# Learned estimates of DFT results for real and hypothetical materials

ML-r2SCAN+rVV10 predicts that InMgYCl6 in P-31c, no. 163 has an E_f of -2.14 eV per atom.

ML-r2SCAN gives PtNiMn2Sb2 in R3m, no. 160 an E_f of -0.48 eV per atom.

ML-r2SCAN gives NbHfLaO5 in P42/m, no. 84 an E_f of -3.35 eV per atom.

ML-r2SCAN predicts that GaNi9Si2C6 in R3m, no. 160 has an E_f of 0.02 eV per atom.

ML-r2SCAN predicts that GaIrTa in P-6m2, no. 187 has an E_f of -0.55 eV per atom.

ML-r2SCAN predicts that BiPd2NdAs in P21/m, no. 11 has an E_f of -0.82 eV per atom.

ML-r2SCAN gives Mg2ZnP2 in P21/m an E_f of -0.61 eV per atom.

ML-r2SCAN predicts that Th6Zr3Mn23Re in P4/nmm has an E_f of -0.03 eV per atom.